# Approximate values from a learned model for possibly hypothetical materials

Calculations on HfRh3 on Ge(001) with ML-r²SCAN yield a specific interface energy γ_i of 0.22 J m-2.
With ML-r²SCAN, we obtain for TiH2 on BAs(110) a specific interface energy γ_i of 1.10 J m-2.
With ML-r²SCAN, we obtain for the interface between Rh and ZnO(0001) a specific interface energy γ_i of 2.00 J m-2.
Calculations on the interface between LaH2 and AlGaAs2(110) with ML-r²SCAN yield a specific interface energy γ_i of -0.54 J m-2.
With ML-r²SCAN, we obtain for the interface between Ni2Ga3 and ZnTe(001) a specific interface energy γ_i of 1.13 J m-2.
With ML-r²SCAN, we obtain for the interface between Ir2P and AlGaN2(10-10) a specific interface energy γ_i of 1.47 J m-2.
Calculations on the interface between HfOs and diamond(001) with ML-r²SCAN yield a specific interface energy γ_i of 3.70 J m-2.
Calculations on the interface between ScAl3 and InAs(110) with ML-r²SCAN yield a specific interface energy γ_i of 0.49 J m-2.